Estimates, from a fitted model

For each compound: ML-estimated formation energy [eV/at.]; ML-estimated Debye temperature [K]; ML-estimated modulus of elasticity [GPa]; ML-estimated room-temperature thermal conductivity [W/(m K)]
Ge2 K3 O7 Y1 (space group P6$_3$/mcm, hexagonal) is -2.5 382 84 2.0
Sb4S10 (space group P-1) is -0.21 203 30.1 1.7
Pd1 W1 is -0.02 372 321 43
lutetium bromide is -2.1 136 24.0 1.5
La1 O3 is -2.4 369 116 2.5
Ce1 Zr1 is -0.08 174 49.0 12
O4 P1 Rh1 (space group Imma, orthorhombic) is -1.8 454 134 12
Sb3 Se4 (space group R-3m, rhombohedral) is -0.23 192 50.1 3.0
Ce1 Fe2 Si2 is -0.60 398 177 6.4
CuSe2Zr (space group P-3m1) is -1.1 229 73 1.5
Sr(HO)2 (space group P-3m1) is -2.0 335 48.1 8
Er4 O11 W4 is -2.8 392 199 4.1
Ag10 Ge4 O13 is -0.9 212 42.4 1.3
Pb4 Sr5 is -0.60 156 41.4 2.0
Mn2 Se1 is -0.42 274 79 4.1
rubidium barium phosphate is -3.0 309 63 1.5
Ag1 F4 Ho1 (space group P-6, hexagonal) is -3.3 289 77 1.4
Y3PSiO7 is -3.5 493 164 2.5
CsH2O is -1.1 163 16.4 1.3
Cr1 N3 Na3 is -0.43 417 68 3.4
Se$_{0.94}$Te$_{0.06}$ is 0.02 155 27.5 1.0
Nb$_{4.9}$Ni$_{8.1}$ is -0.24 393 220 27
Mo1.2Pt0.8 is -0.25 376 306 17
Hf2 N2 O1 is -2.5 403 250 10